# Machine-learning estimates for materials that may not exist

We ran ML-r2SCAN with HSE06 band edges on BaSi/c-BN (001) (remark: this method failed a lab check) and found that its n-type SBH is 2.89 eV.
When TiP/Si (111), with Se segregation is calculated with ML-r2SCAN with HSE06 band edges (remark: this method failed a lab check), the n-type SBH is 0.32 eV.